Values estimated by a neural network for possibly hypothetical materials (not calculations).

Q: What does ML-r2SCAN with HSE06 band edges give for a N substitutional on Se in tetragonal PdSe [P4$_{2}$/mbc, No. 135] (remark: further charges may be stable)?
A: The donor level (+/0) above E$_{v}$ is 0.39 eV.

Q: What does ML-r2SCAN+rVV10 with HSE06 band edges give for a Nd substitutional on Zn in trigonal MgZnSe$_{2}$ [P3m1, No. 156] (remark: further charges may be stable; 4f levels left out)?
A: The donor level (+/0) above E$_{v}$ is 2.73 eV.